Machine-learning estimates, not calculations

Q: What does ML-predicted HSE06 give for the Na_Hf-S_O pair in baddeleyite-type HfO2 (remark: shallow levels aren't counted)?
A: The thermodynamic charge transition level (+1/-1) from the valence band is 2.42 eV.